Surrogate-model predictions for materials that may not exist:

Ac1 Bi1 Sr1 (I4/mmm, tetragonal); ML-r²SCAN+rVV10; shear modulus μ: 21.3 GPa
PtPS3 (2L); ML-r²SCAN+rVV10 (remark: this method failed a lab check); interlayer separation energy: 0.280 J/m^2
Au (111) contact on PtF4 (010); ML-r²SCAN+rVV10 with HSE06 band edges (remark: this method failed a lab check); electron Schottky barrier: 1.13 eV
P4/mbm Hf3Si2(110) on Pmc21 InGaN2(010) [wurtzite (10-10)]; ML-r²SCAN+rVV10 with HSE06 band edges (remark: this method failed a lab check); electron Schottky barrier: -0.15 eV
body-centered cubic rhodium, bismuth dissolved at low concentration; ML-r2SCAN meta-GGA; solution energy E_sol (elemental solute reference): 0.90 eV
Cr2 O8 Rb1 Sc1 (C2/m, monoclinic); ML-HSE06 hybrid DFT; high-frequency dielectric constant: 3.06
non-crystalline Ta2O5-Bi2O3-TiO2-BaO (21.1 mol% Bi2O3, 19.5 mol% TiO2 and 17.9 mol% BaO, balance Ta2O5); ML-r2SCAN meta-GGA (remark: a learned potential made the glass); static k value: 21.8
Hf11 Rb4 Te24 (P-31m, trigonal), temperature: 300 K; ML-r²SCAN+rVV10; κL (isotopically pure): 0.83 W m-1 K-1
Co3 Ni2 Sr1 (10-11) (P6/mmm, hexagonal); ML-RPBE; RPBE-calculated hydrogen adsorption energy ΔE_H*: -0.56 eV
CH8GaN (C2/c, monoclinic); ML-r²SCAN+rVV10; effective mass of holes: 3.4 mₑ
MnSr2O3 (P-3m1); ML-r2SCAN meta-GGA; average lattice thermal conductivity κL at 300 K without isotope scattering (Boltzmann transport equation, r2SCAN): 2.91 W m-1 K-1
B1 Np1 Rb1 Se6 (Imma, orthorhombic); ML-r²SCAN+U; E_f: -0.91 eV atom⁻¹
Cs2 K1 Nd1 S5 Si1 Te4 (P-1, triclinic), temperature: 300 K; ML-r²SCAN+rVV10; κL (isotopically pure): 0.34 W m-1 K-1
Hg2 Mg1 Se3 (130) (Imm2, orthorhombic); ML-r²SCAN+rVV10; surface energy γ: 0.40 J/m^2
Hf24Si4OsRu3 (Cmmm), (101) surface; ML-r2SCAN meta-GGA; surface energy γ: 2.05 J/m^2
In5 U3 (Cmmm, orthorhombic); ML-r2SCAN meta-GGA; E_f: -0.22 eV atom⁻¹
Ni3Se2 (10-11) contact on InTaO4 (010); ML-r²SCAN+rVV10 with HSE06 band edges (remark: this method failed a lab check); electron Schottky barrier: 2.07 eV
Fe2 Ga1 V1 (Fm-3m, cubic), single Ga ↔ V site swap, charge: 0; ML-r2SCAN meta-GGA; formation energy of a pair of neighbouring anti-site defects: 0.96 eV
Al4 Au2 Sr3 (C2/m, monoclinic); ML-r2SCAN meta-GGA; predicted bandgap: 0.00 eV
C12 Co1 Mg4 Mn2 Y2 (001) (P4/nmm, tetragonal); ML-r2SCAN meta-GGA; electron work function: 2.95 eV
amorphous Hf0.8Be0.2O1.8/GaN interface; ML-r²SCAN with hybrid band edges (remark: a learned potential made the glass; this method failed a lab check); conduction band offset (CBO, the insulator relative to the semiconductor): 1.99 eV
ordered InSb0.75P0.25 (P-43m, cubic), diffusion of interstitial indium, path: the easiest; ML-r²SCAN+rVV10 on a learned potential's paths; migration energy barrier: 0.69 eV
Cd5TeSe3S (R3m), Ba on Cd's site, in the growth that favours it most; ML-r²SCAN with HSE06 band edges (remark: further charges may be stable); E_form (EF at midgap): 1.30 eV
K(110) on TeO2(101) (paratellurite structure); ML-r²SCAN+rVV10 with HSE06 band edges; electron Schottky barrier: 0.92 eV